Output of a DFT surrogate for materials that may not exist:

| Crystal | Space group | Method | Result |
|---|---|---|---|
| RuSm₂O₄ | P2₁/c, no. 14 | ML-r²SCANh | V/N 13.3 Å³/atom |
| Ta₃Si | Pm-3n, no. 223 | ML-DFT (r2SCAN) | interband contribution to ε_2 at 1.25 eV 29.9 |
| Fe2In3N | Fd-3m | ML-DFT (r2SCAN) | phonon band center 184 cm-1 |
| HfMg₄Sc | P4/mmm, no. 123 | ML-DFT (r2SCAN) | lowest volume plasmon energy E_p 12.3 eV |